These calculated values have been blurred a little, so none is exact

At the approximate HSE06 hybrid DFT level, the S-Ga pair (SSi–GaSi) in diamond cubic Si (Fd3̄m) shows a complex binding energy ((Ga_Si–S_Si)× from Ga_Si′ + S_Si•, > 0 is attractive) of 1.18 eV. At the approximate r2SCAN meta-GGA level, Co migration by the interstitial mechanism in Ga2O3 (C2/m) (β-phase, charge +1, unpaired electrons: 2) shows a [0 1 0] migration barrier of 0.16 eV. At the approximate HSE06 hybrid DFT level, the Si-Be pair (SiB–BeB) in zinc-blende BN shows a complex binding energy ((Be_B–Si_B)× from Be_B′ + Si_B•, > 0 is attractive) of 0.9 eV. At the approximate HSE06 hybrid DFT level, an oxygen divacancy (VO–VO) in cubic Y₂O₃ shows a complex binding energy (neutral defects, > 0 is attractive) of 0.25 eV. According to approximate HSE06 hybrid DFT, the vacancy-Si pair (VGe–SiGe) in α-quartz GeO₂ (P3₁21) (remark: the host may rearrange around Si_Ge–v_Ge(-2); Si_Ge–v_Ge can rearrange into a lower defect; v_Ge can rearrange into a lower defect) has a complex binding energy ((Si_Ge–Va_Ge)′′ from Si_Ge× + Va_Ge′′, > 0 is attractive) of 0.13 eV. According to approximate HSE06 hybrid DFT, N on O's site next to Si on Al's site in alpha-Al2O3 (R-3c) has a (−2/0) transition level above the valence band of 7.22 eV. At the approximate HSE06 hybrid DFT level, the Ti-La pair (TiHf–LaHf) in HfSiO₄ (I4₁/amd) shows a complex binding energy ((La_Hf–Ti_Hf)•• from La_Hf• + Ti_Hf•, > 0 is attractive) of 0.7 eV. According to approximate HSE06 hybrid DFT, Ar migration by the interstitial mechanism in ZnTe (F-43m) (zinc-blende, charge 0) has an energy barrier for three-dimensional migration of 1.03 eV.